ML estimates for real and hypothetical materials (not first-principles results)

At the ML model of a dielectric-dependent hybrid + spin-orbit coupling level, PbSnO3/BaZrO3 on BaSnO3(001) (remark: this method failed a lab check) shows a CBM of BaZrO₃ relative to PbSnO₃ of 1.59 eV. According to ML-DFT-r2SCAN, Tl3Ru on amorphous HfSiO4 (remark: a learned potential made the glass; this method failed a lab check) has a gate electrode EWF of 4.05 eV. According to ML-HSE06 + spin-orbit coupling, the junction between CdS₀.₂₅Te₀.₇₅ and In₀.₅Ga₀.₅Sb on CdTe(001) (remark: this method failed a lab check) has a VBM of CdS₀.₂₅Te₀.₇₅ relative to In₀.₅Ga₀.₅Sb of -0.81 eV. At the ML-DFT-HSE06 level, the point defect F_O in Ge(SeO₃)₂ (P-3) (remark: further charges may be stable) shows a (+1/0) thermodynamic transition level above the valence band edge of 2.66 eV. According to ML-DFT-HSE06, NaCuAl₂Te₄ (P2₁/m) has a predicted VBM–CBM gap of 1.64 eV. According to an ML model of a dielectric-dependent hybrid + spin-orbit coupling, the junction between La₀.₅Bi₀.₅Sc₀.₅In₀.₅O₃ and AgTaO₃ on SrHf₀.₅Sn₀.₅O₃(001) (remark: this method failed a lab check) has a CBM of AgTaO₃ relative to La₀.₅Bi₀.₅Sc₀.₅In₀.₅O₃ of -0.82 eV. At the ML-revTPSS level, La₈Au₂Zn (C2/m) shows a predicted VBM–CBM gap of 0.00 eV. According to ML-r²SCAN with hybrid band edges, the a-Nd₀.₇Sc₀.₃O₁.₀₉N₀.₂₇/1L MoSe₂ insulator-semiconductor interface (remark: a learned potential made the glass; this method failed a lab check; 4f levels left out) has a conduction band offset (Nd₀.₇Sc₀.₃O₁.₀₉N₀.₂₇ relative to MoSe₂) of 2.54 eV.